Surrogate-model predictions

1. Ir(111) on SiO2(111) (α-cristobalite structure): estimated r2SCAN+rVV10 (remark: this method failed a lab check: a work of adhesion's change between two substrates) W_sep 0.77 J/m2
2. Ca3Ti2O7(100) (Cmc21) deposited on BaO2(001) (I4/mmm): estimated r2SCAN+rVV10 W_sep 1.32 J/m2
3. Re(0001) in contact with orthorhombic perovskite-structured LaGaO3(120): estimated r2SCAN+rVV10 (remark: this method failed a lab check: a work of adhesion's change between two substrates) W_sep 1.66 J/m2
4. NbSe2(0001) (P63/mmc) deposited on BAs(111)A (F-43m): estimated r2SCAN+rVV10 (remark: this method failed a lab check: work of separation) W_sep 1.67 J/m2
5. Cr(110) on SrSnO3(001) (orthorhombic perovskite structure): estimated r2SCAN+rVV10 (remark: this method failed a lab check: a work of adhesion's change between two substrates) W_sep 3.46 J/m2
6. Ibam Ba2ZnAs2(110) on P41212 TeO2(110): estimated r2SCAN+rVV10 W_sep 1.45 J/m2
7. V3Ge(100) (Pm-3n) deposited on AlF3(10-14) (R-3c): estimated r2SCAN+rVV10 (remark: this method failed a lab check: work of separation) W_sep 0.97 J/m2
8. Fd-3m LaNi2(100) on P4/nmm LiOH(001): estimated r2SCAN+rVV10 (remark: this method failed a lab check: work of separation) W_sep 0.83 J/m2
9. CuI(110) (F-43m) deposited on MgH2(101) (P42/mnm): estimated r2SCAN+rVV10 W_sep 0.52 J/m2
10. Ba2ZrS4(001) (I4/mmm) deposited on Cs2TeBr6(100) (Fm-3m): estimated r2SCAN+rVV10 W_sep 0.18 J/m2
11. DyH2(111) (Fm-3m) deposited on Cu2HgSiTe4(103) (I-42m): estimated r2SCAN+rVV10 (remark: this method failed a lab check: work of separation) W_sep 1.23 J/m2
12. Pt5Se4(001) (P21/c) deposited on Hf5Al3N(10-10) (P63/mcm): estimated r2SCAN+rVV10 W_sep 2.68 J/m2